# Neural-network predictions for possibly hypothetical materials (not first-principles results)

With ML-HSE, we obtain for Nd2SBr2 (I4mm) (remark: 4f levels left out) a predicted band gap of 0.00 eV.
Calculations on C9H10FN3O (P-1, triclinic) with ML-r²SCAN+rVV10 yield a mean electron mass of 5.7 electron masses.
Calculations on a dilute La impurity in A15 Mo with ML-r²SCAN yield a heat of solution from its element of 3.66 eV.
With ML-r²SCAN+rVV10, we obtain for a-In0.57Si0.29Zn0.08Sn0.06Ox (remark: a learned potential made the glass) a formation energy of -2.14 eV/atom.
With ML-r²SCAN with HSE06 band edges, we obtain for a nitrogen-on-aluminum antisite in ordered Ga0.75Al0.25N (Pm, monoclinic) (remark: further charges may be stable) a transition level above valence band (0/-1) of 2.31 eV.
Calculations on a sodium atom occupying a calcium lattice site in CaH2 (Pnma, orthorhombic) (in the growth environment that most promotes this defect) with ML-r²SCAN with HSE06 band edges (remark: further charges may be stable) yield a formation energy with Fermi level in mid gap of 1.32 eV.
With ML-r²SCAN, we obtain for the (010) surface of K2Na4Mo3O12 (Cc) a surface energy of 0.38 J/m².
Calculations on amorphous Si89H11 at 2.229 g/cm³ with ML-r²SCAN (remark: a learned potential made the glass) yield a static dielectric constant of 15.4.
Calculations on Mg3Zn18Ga6Se5S22 (Cmc21, orthorhombic) with ML-DD-r²SCANH with spin-orbit coupling yield a predicted band gap of 2.22 eV.
Calculations on Nb3TlNi5P5 (P-1, triclinic) with ML-r²SCAN (remark: without LO-TO splitting) yield a top optical phonon of 431 cm⁻¹.
Calculations on V2(NbO4)3 (P21/c, monoclinic) with ML-r²SCAN+U yield a mean electron mass of 2.9 electron masses.
With ML-r²SCAN, we obtain for Ti8WBi2 (C2/m, monoclinic) an energy of formation of -0.08 eV per atom.